Estimated by a model fitted to DFT

## P21/m HfTe3(001) on Pnma ThSe2(001)
ML-r²SCAN+rVV10 results
remark: this method failed a lab check: work of separation
work of separation: 0.58 J m-2

## Pb(111) in contact with baddeleyite-structured HfO2(001)
ML-r²SCAN+rVV10 results
remark: this method failed a lab check: a work of adhesion's change between two substrates
work of separation: 0.53 J m-2

## Ir(111) on a NbAs(001) substrate
ML-r²SCAN+rVV10 results
work of separation: 5.78 J m-2

## Re(0001) on a Mg(10-10) substrate
ML-r²SCAN+rVV10 results
work of separation: 2.66 J m-2

## Nb(110) in contact with CaO(110)
ML-r²SCAN+rVV10 results
remark: this method failed a lab check: a work of adhesion's change between two substrates
work of separation: 1.79 J m-2

## cubic CdS(110) on a Rb2PbCl6(110) substrate
ML-r²SCAN+rVV10 results
work of separation: 0.22 J m-2

## MgB2(10-10) on a Ta2O5(100) substrate
ML-r²SCAN+rVV10 results
remark: this method failed a lab check: work of separation
work of separation: 1.74 J m-2

## W2C(010) on a SrMnO3(110) substrate
ML-r²SCAN+rVV10 results
remark: this method failed a lab check: work of separation
work of separation: 3.12 J m-2

## Pbcn Mo2C(101) on R-3m KTbS2(0001)
ML-r²SCAN+rVV10 results
remark: this method failed a lab check: work of separation
work of separation: 0.82 J m-2

## Pd3B(001) on a ScGe(001) substrate
ML-r²SCAN+rVV10 results
work of separation: 2.69 J m-2

## P4/mmm FePd(101) on Fm-3m Cu(110)
ML-r²SCAN+rVV10 results
work of separation: 3.14 J m-2

## HfN(100) on a TbHg(110) substrate
ML-r²SCAN+rVV10 results
work of separation: 2.13 J m-2

## Pm-3m NbRh3(111) on P6/mmm ScB2(0001)
ML-r²SCAN+rVV10 results
work of separation: 6 J m-2

## BaSiO3(001) on a SrSe(100) substrate
ML-r²SCAN+rVV10 results
work of separation: 0.79 J m-2

## TiSb2(101) on a Ga2AsP(001) [zincblende (100)] substrate
ML-r²SCAN+rVV10 results
remark: this method failed a lab check: work of separation
work of separation: 1.24 J m-2

## Ir2P(110) on a TiO2(100) (P4_2/mnm) substrate
ML-r²SCAN+rVV10 results
remark: this method failed a lab check: work of separation
work of separation: 0.73 J m-2

## Pnma Pt2Ge3(001) on R3c Ag3AsS3(11-20)
ML-r²SCAN+rVV10 results
remark: this method failed a lab check: work of separation
work of separation: 1.16 J m-2

## P6/mmm BaAg5(10-10) on P4/nmm PrSF(001)
ML-r²SCAN+rVV10 results
remark: this method failed a lab check: work of separation
work of separation: 0.97 J m-2

## FeRh(100) on a CaBr2(100) substrate
ML-r²SCAN+rVV10 results
remark: this method failed a lab check: work of separation
work of separation: 0.52 J m-2

## HfO2(011) (Pbca) on a ZnSnF6(01-12) substrate
ML-r²SCAN+rVV10 results
work of separation: 1 J m-2

## YbIn(110) on a ZnSiO3(100) substrate
ML-r²SCAN+rVV10 results
remark: this method failed a lab check: work of separation
work of separation: 2.79 J m-2

## Pm-3m Ni3Si(110) on Pm-3m YZn(110)
ML-r²SCAN+rVV10 results
work of separation: 4.43 J m-2

## InSb(110) on a BaCu2Se2(100) substrate
ML-r²SCAN+rVV10 results
work of separation: 0.73 J m-2

## PrB6(111) on a TlAgTe(101) substrate
ML-r²SCAN+rVV10 results
remark: this method failed a lab check: work of separation
work of separation: 0.66 J m-2